Estimated by a model fitted to DFT

1. hexagonal La₂O₃, silicon atom occupying a lanthanum lattice site paired with a nitrogen atom occupying an oxygen lattice site (Si_La–N_O): ML-estimated HSE06 (remark: shallow levels aren't counted) transition level ε(6+/8+) measured from the VBM 0.51 eV
2. HfO2 (Pca21), vanadium migration by the interstitial mechanism, polar orthorhombic, charge +1: surrogate r²SCAN migration barrier 2.32 eV